Neural-network predictions for known or invented materials

[ML-HSE] LaMg2GaO5 (space group P-1, #2): ε_inf = 3.5